Predictions of a model fitted to DFT for materials that may not exist.

Compound; Symmetry; Method; Result
Sn2GeTe2Se; No. 146; ML-HSE06 hybrid DFT; electronic permittivity 25.6
calcium titanate; No. 167; ML-HSE06 hybrid DFT; electronic permittivity 5.02
MoLi4Br6F; No. 12; ML-HSE06 hybrid DFT; electronic permittivity 3.39
KVP2O8; No. 12; ML-HSE06 hybrid DFT; electronic permittivity 3.23
MnLa2GeN4; No. 1; ML-r2SCAN meta-GGA; electronic permittivity by r2SCAN 8.01
C12H22N2O2S2; No. 2; ML-r2SCAN meta-GGA; electronic permittivity 2.65
Ga2Mn2Ca2Te3Se4; No. 2; ML-r2SCAN and r2SCAN+rVV10; electronic permittivity 7.23
InScNa2Se4; No. 10; ML-r2SCAN meta-GGA; electronic permittivity by r2SCAN 6.64
Li3La2B3O9; No. 38; ML-r2SCAN meta-GGA; electronic permittivity 3.30
Ba2Al3CoF15; R-3c; ML-r2SCAN+U and HSE06; electronic permittivity 2.13
LiCdFeF6; I422; ML-r2SCAN meta-GGA; electronic permittivity by r2SCAN 2.54
Ti2SnO6; No. 62; ML-HSE06 hybrid DFT; electronic permittivity 5.02
Ba2BN2F; Pnma; ML-HSE06 hybrid DFT; electronic permittivity 3.52
UVGe4O11; Pbcm; ML-PBEsol+U; electronic permittivity 4.51
ordered AgGa0.5Al0.5O2; No. 7; ML-r2SCAN meta-GGA; electronic permittivity by r2SCAN 4.12
Al5Mg9Sr6N15; No. 62; ML-r2SCAN meta-GGA; electronic permittivity 5.01
MgI2; Pnma; ML-r2SCAN and r2SCAN+rVV10; electronic permittivity 4.03
Cr2AgF7; No. 2; ML-HSE06 hybrid DFT; electronic permittivity 2.65
ordered Na3Sr0.5Ca0.5V2P3O12; No. 148; ML-HSE06, on the structure from r2SCAN+U; electronic permittivity 2.88
Ba2InO3F; P21; ML-r2SCAN meta-GGA; electronic permittivity 3.61
Ca4PoTe3; No. 221; ML-r2SCAN meta-GGA; electronic permittivity 6.14
Pd2Sc2Gd2Ca2BaO11; No. 2; ML-r2SCAN meta-GGA; electronic permittivity by r2SCAN 5.23
ordered Zn0.25Cd0.75I1.5Br0.5; No. 25; ML-HSE06 hybrid DFT; electronic permittivity 4.25
Hf2YRbO6; No. 12; ML-r2SCAN meta-GGA; electronic permittivity by r2SCAN 3.34
Ba2MgAsP; Cmc21; ML-HSE06 hybrid DFT; electronic permittivity 7.54
Bi2Li13ClO3; No. 2; ML-HSE06 hybrid DFT; electronic permittivity 5.47
zircon-type thulium vanadate; -; ML-HSE06 hybrid DFT; electronic permittivity 3.84
Er6Tb2Ca3Na2S16; No. 44; ML-r2SCAN and r2SCAN+rVV10; electronic permittivity 5.14
CaLa2Bi10O19; C2; ML-HSE06 hybrid DFT; electronic permittivity 5.06
ZnMg14O15; No. 87; ML-HSE06 hybrid DFT; electronic permittivity 3.03
Nb2S5; No. 85; ML-r2SCAN meta-GGA; electronic permittivity 10.6
Fe4Ga2Ti3Mg3O18; No. 7; ML-r2SCAN meta-GGA; electronic permittivity by r2SCAN 5.07